Neural-network predictions for possibly hypothetical materials.

When the (02-21) surface of K4ZnBi2 in R-3m (from the bulk band edges) is calculated with ML-r2SCAN+rVV10, the ionization potential is 2.76 eV.
When LiNbIrAl in F-43m is calculated with ML-r2SCAN meta-GGA, the bulk modulus K is 184 GPa.
When the NiBr2 bilayer is calculated with ML-r2SCAN+rVV10 (remark: this method failed a lab check), the ideal work of separation is 0.220 J m⁻².
We ran ML-r2SCAN meta-GGA on Ti3Mo5Co8Cu3Au8 in Pmm2 and found that its shear modulus is 60 GPa.
When a SnPO4(100) slab in C2 is calculated with ML-r2SCAN+rVV10, the ionization potential is 7.19 eV.
We ran ML-r2SCAN+rVV10 with HSE06 band edges on In(101)/Ca-ended CaSnO3(010) and found that its φBn is 0.37 eV.
When Sc3CSb in Fmm2 is calculated with ML-r2SCAN meta-GGA, the formation enthalpy is -0.84 eV per atom.
When RuZn3 on a Si(001) substrate is calculated with ML-r2SCAN with HSE06 band edges (remark: this method failed a lab check), the φBn is 0.48 eV.
When glassy gallium-arsenic-tellurium-selenium (7 at.% Ga, 48 at.% As, 9 at.% Te and 36 at.% Se) is calculated with ML-r2SCAN+D3 (remark: a learned potential made the glass), the estimated band gap excluding tail states is 1.41 eV.
We ran ML-HSE06 hybrid DFT on a BiBTe(101) slab in Pnma (from the bulk band edges) and found that its ionization potential is 4.73 eV.
We ran ML-r2SCAN meta-GGA on ordered NpSe0.25S0.75 in Cmmm and found that its ρ(300 K) is 40.4 μΩ cm.
We ran ML-r2SCAN with HSE06 band edges on Al on C's site in C in Fd-3m (remark: further charges may be stable) and found that its trap level Et − Ev (−1/0) is 1.11 eV.
When a native yttrium interstitial (Y_i) in yttria in Ia-3 is calculated with ML-HSE06 hybrid DFT (remark: further charges may be stable), the trap level Et − Ev (−1/0) is 5.37 eV.
When a largely disordered Zr3Pt gate on SiO2 is calculated with ML-r2SCAN meta-GGA (remark: a learned potential made the glass; this method failed a lab check), the EWF is 3.58 eV.
When a V3SnC(101) slab in Cmcm is calculated with ML-RPBE, the RPBE adsorption energy of H is -0.79 eV.
We ran an ML model of a dielectric-dependent hybrid+SOC on PbHfO3/NaNbO3 on PbHfO3(001) (remark: this method failed a lab check) and found that its Ev(PbHfO3) - Ev(NaNbO3) is 0.49 eV.
When Cr6Si7O23 in P21 is calculated with ML-r2SCAN+U and HSE06, the total (electronic + ionic) dielectric constant is 6.8.
We ran ML-r2SCAN meta-GGA on Sr6Mg7H26 in C2/m and found that its bulk modulus K is 44.3 GPa.
When Co3AlSn5 in P6/mmm is calculated with ML-r2SCAN meta-GGA, the estimated energy band gap is 0.00 eV.
We ran ML-r2SCAN meta-GGA on a Mg2GaBi(101) slab in P4/mmm and found that its WF is 3.86 eV.
When RbLiO in P4/nmm is calculated with ML-r2SCAN, quasi-harmonic to first order, the mean linear thermal expansion coefficient at 300 K from r2SCAN is 27.6 ×10⁻⁶ K⁻¹.
When a SrMgPdZn2(001) slab in Imm2 is calculated with ML-RPBE, the RPBE adsorption energy of O is -1.35 eV.
When BiMoO4F in C2/m is calculated with ML-r2SCAN+U, the estimated energy band gap is 3.74 eV.
When C and Zr on each other's sites in Zr3InC2Bi in P21/m (charge: 0) is calculated with ML-r2SCAN meta-GGA, the energy cost of swapping two nearby atoms is 8.07 eV.
We ran ML-r2SCAN+U on a Mn3ZnF8(0001) slab in R-3 and found that its ionization potential is 6.62 eV.
When an amorphous SiO2/HfO2 gate stack with 3.6×10¹⁴ cations/cm² in its SnO_x dipole layer is calculated with ML-r2SCAN meta-GGA (remark: a learned potential made the glass; this method failed a lab check; the HfO2 is largely crystalline), the threshold-voltage change (ΔVTH) is -0.016 V.
We ran ML-r2SCAN+rVV10 on glassy silicon-selenium (62 at.% Si and 38 at.% Se) (remark: a learned potential made the glass) and found that its dens. is 3.16 g/cm3.
We ran ML-r2SCAN+rVV10 with HSE06 band edges on a barium monovacancy (VBa) in BaLaCuTe3 in P21/m (growth conditions giving the lowest defect formation energy) (remark: further charges may be stable) and found that its energy of defect formation with the Fermi level at the gap centre is 1.20 eV.
We ran ML-r2SCAN+rVV10 on single-layer MoSi2N4/Sn(100) and found that its ideal work of separation (unrelaxed) is 0.32 J m⁻².
When amorphous S85Y15 oxide is calculated with ML-r2SCAN+rVV10 (remark: a learned potential made the glass), the Young's modulus is 45.8 GPa.
When RaBa4O5 in P63/mmc is calculated with ML-r2SCAN+D4 (remark: without LO-TO splitting), the maximum zone-center phonon frequency (no LO-TO splitting) is 423 1/cm.
When the junction between β-(Al0.125Ga0.875)2O3 and β-Al0.5In0.5GaO3 (substrate: β-In0.5Ga1.5O3(001)) is calculated with an ML model of a dielectric-dependent hybrid+SOC (remark: this method failed a lab check), the Ev(β-Al0.25Ga1.75O3) - Ev(β-Al0.5In0.5GaO3) is -0.09 eV.